Estimates for ideal, clean interfaces

* film of SrAg5(0001) [P6/mmm] on SiC2N4(111) [Pn-3m]: ML-r²SCAN+rVV10 (remark: this method failed a lab check: work of separation) ideal work of separation (W_sep) 1.29 J m⁻²
* P-6m2 NbN(10-11) on Pbcn Mo2C(111): ML-r²SCAN+rVV10 ideal work of separation (W_sep) 4.3 J m⁻²
* film of YAg(110) [Pm-3m] on TaAs(103) [I4_1md]: ML-r²SCAN+rVV10 ideal work of separation (W_sep) 2.49 J m⁻²
* C2/m Nb2Se(001) on Fd-3m MgCu2(100): ML-r²SCAN+rVV10 ideal work of separation (W_sep) 1.47 J m⁻²
* Fm-3m LaMg3(111) on R-3m NaInS2(10-14): ML-r²SCAN+rVV10 (remark: this method failed a lab check: work of separation) ideal work of separation (W_sep) 1.76 J m⁻²
* film of WP2(111) [Cmc2_1] on C(111) [Fd-3m]: ML-r²SCAN+rVV10 (remark: this method failed a lab check: work of separation) ideal work of separation (W_sep) 4.61 J m⁻²
* P6/mmm BaAg5(0001) on Fm-3m CsF(100): ML-r²SCAN+rVV10 (remark: this method failed a lab check: work of separation) ideal work of separation (W_sep) 0.48 J m⁻²
* film of Mo3Te4(11-20) [R-3] on Cu6Sn5(100) [C2/c]: ML-r²SCAN+rVV10 ideal work of separation (W_sep) 1.03 J m⁻²
* film of V3B2(100) [P4/mbm] on TaB(001) [Cmcm]: ML-r²SCAN+rVV10 ideal work of separation (W_sep) 5.22 J m⁻²
* Pt(001) on Mo-ended Mo2B(001) (CuAl2 structure): ML-r²SCAN+rVV10 (remark: this method has passed no lab check, and failed one on pairs that react) separation work 6.16 J m⁻²
* P-6m2 MoC(10-10) on Pnma SrRuO3(010): ML-r²SCAN+rVV10 ideal work of separation (W_sep) 2.83 J m⁻²
* film of Zr2Se(100) [Pnnm] on Co2FeAl(111) [Fm-3m]: ML-r²SCAN+rVV10 ideal work of separation (W_sep) 2.85 J m⁻²
* film of ZnS(111)B [F-43m] on CrBr3(0001) [R-3]: ML-r²SCAN+rVV10 ideal work of separation (W_sep) 0.36 J m⁻²
* film of TiB2(0001) [P6/mmm] on ZrGeTe4(010) [Cmc2_1]: ML-r²SCAN+rVV10 (remark: this method failed a lab check: work of separation) ideal work of separation (W_sep) 2.87 J m⁻²
* film of Ni3S2(10-11) [R32] on Er(10-10) [P6_3/mmc]: ML-r²SCAN+rVV10 ideal work of separation (W_sep) 3.39 J m⁻²
* film of AlP(111)A [F-43m] on Ag2BaS2(0001) [P-3m1]: ML-r²SCAN+rVV10 ideal work of separation (W_sep) 1.03 J m⁻²
* film of Co(0001) [P6_3/mmc] on CuBSe2(110) [I-42d]: ML-r²SCAN+rVV10 (remark: this method failed a lab check: work of separation) ideal work of separation (W_sep) 1.75 J m⁻²
* film of NbIr(100) [P4/mmm] on VNi3(101) [I4/mmm]: ML-r²SCAN+rVV10 ideal work of separation (W_sep) 5.99 J m⁻²
* R-3m MoB2(01-12) on P63/mmc Tm(0001): ML-r²SCAN+rVV10 ideal work of separation (W_sep) 3.81 J m⁻²
* Im-3m W(111) on Fd-3m MgCu2(111): ML-r²SCAN+rVV10 ideal work of separation (W_sep) 3.88 J m⁻²
* film of ScRh3(110) [Pm-3m] on Sb2Se3(101) [Pnma]: ML-r²SCAN+rVV10 (remark: this method failed a lab check: work of separation) ideal work of separation (W_sep) 2.6 J m⁻²
* film of GaSb(110) [F-43m] on CdSnAs2(110) [I-42d]: ML-r²SCAN+rVV10 ideal work of separation (W_sep) 1.38 J m⁻²
* film of CoGe2(111) [Cmce] on Hf(10-11) [P6_3/mmc]: ML-r²SCAN+rVV10 ideal work of separation (W_sep) 3.77 J m⁻²
* Pnma IrGe(001) on Fm-3m Pt(110): ML-r²SCAN+rVV10 ideal work of separation (W_sep) 3.54 J m⁻²